Rough figures, taken from calculations and perturbed at random

compound & space group & system & functional & remark & result \\
\hline
α-Al2O3 & R-3c & interstitial H next to interstitial O & approximate HSE06 & the host may rearrange around H_i–O_i(+3); the host may rearrange around O_i(+2) & pair binding energy (energy cost of separating the pair) for Fermi level at the valence band maximum -0.29 eV \\
hafnia (HfO$_2$) & No. 29 & N–Ti complex (NO–TiHf) & approximate HSE06 & - & trap level E$_t$ − E$_v$ (-3/-5) 5.95 eV \\